Machine-learning estimates for materials that may not exist:

Task: estimate the ML-r²SCAN result for Hf on Ge(111).
Answer: interface energy -1.01 J/m²

Q: What does ML-r2SCAN+rVV10 give for a RuAl(110)/CaF<sub>2</sub>(111) stack (remark: this method failed a lab check)?
A: The work of separation is 0.47 J/m².

Task: estimate the ML-r2SCAN+rVV10 result for ordered KMg<sub>0.875</sub>Cd<sub>0.125</sub>As (Pnma).
Answer: shear modulus 20.9 GPa

Q: What does ML-r2SCAN+rVV10 with HSE06 band edges give for Ni(111) on LaPO4(001) (monazite structure)?
A: The electron barrier is 3.30 eV.

Q: What does ML-r2SCAN, quasi-harmonic to first order give for Ce<sub>3</sub>NW (Pm-3m)?
A: The mean linear thermal expansion at 300 K by r2SCAN is 8.3 10⁻⁶/K.

Task: estimate the ML-r2SCAN with HSE06's shift result for amorphous SiAlLaON (21.3 at.% Si, 12.6 at.% Al, 5.5 at.% La, 42.4 at.% O and 18.2 at.% N) (remark: a learned potential made the glass; this method failed a lab check).
Answer: estimated Tauc gap 5.20 eV

Q: What does ML-GW (G0W0@r2SCAN) give for N<sub>5</sub>TaY<sub>2</sub>Zn<sub>2</sub> (R-3m)?
A: The estimated band gap is 1.45 eV.

Q: What does ML-HSE give for the (11-1) surface plane of MgNaO<sub>2</sub>Rb (C2/c) (from the bulk band edges)?
A: The ionization potential is 3.77 eV.

Task: estimate the ML-r²SCAN result for the neutral Co vacancy in Bi₂CoTm₆ (P6̄2m, hexagonal) (Co-rich).
Answer: defect formation energy 0.84 eV

Q: What does ML-G0W0 with spin-orbit coupling give for Ga<sub>11</sub>Li<sub>5</sub>Sb<sub>6</sub>Se<sub>9</sub>SiTe<sub>3</sub> (P1)?
A: The estimated band gap is 1.78 eV.

Q: What does ML-r2SCAN+rVV10 with HSE06 band edges give for P-6m2 WN(10-12) on a Fm-3m Cs<sub>2</sub>SnCl<sub>6</sub>(100) substrate, coincidence cell 4 (remark: this method failed a lab check)?
A: The electron barrier is 0.77 eV.

Task: estimate the ML-HSE result for the (013) surface plane of calcium niobium oxynitride (CaNbO<sub>2</sub>N) (Pmc2<sub>1</sub>) (from the bulk band edges).
Answer: ionization potential 6.20 eV